Approximate values from a learned model for real and hypothetical materials.

When CaAlO(BO3) [No. 37] is calculated with ML-DFT (r2SCAN), the Tr(κ_L)/3 of the isotopically pure material at room temperature (BTE, r2SCAN functional) is 3.8 W/m-K.
We ran ML-DFT (r2SCAN) on ZnTcO3 [No. 62] and found that its Tr(κ_L)/3 of the isotopically pure material at room temperature (BTE, r2SCAN functional) is 3.3 W/m-K.
When MgMnBe2Al3Rh5Se16 [No. 12] is calculated with ML-DFT (r2SCAN), the Tr(κ_L)/3 of the isotopically pure material at room temperature (BTE, r2SCAN functional) is 6.6 W/m-K.
When Ce2Zr3Se5O5 [No. 198] (temperature: 300 K) is calculated with ML-DFT (r2SCAN), the monoisotopic lattice thermal conductivity is 2.12 W/m-K.
We ran ML-r²SCAN+rVV10 on LaSiTe3 [P-31m] (at 300 K) and found that its monoisotopic lattice thermal conductivity is 2.02 W/m-K.
We ran ML-DFT (r2SCAN) on NaGaGeO4 [No. 74] and found that its Tr(κ_L)/3 of the isotopically pure material at room temperature (BTE, r2SCAN functional) is 10.8 W/m-K.
When MgTi2O2(AsO4)2 [No. 14] (temperature: 300 K) is calculated with ML-DFT (r2SCAN), the monoisotopic lattice thermal conductivity is 5.3 W/m-K.
When ScRhTe [No. 198] is calculated with ML-DFT (r2SCAN), the Tr(κ_L)/3 of the isotopically pure material at room temperature (BTE, r2SCAN functional) is 9.1 W/m-K.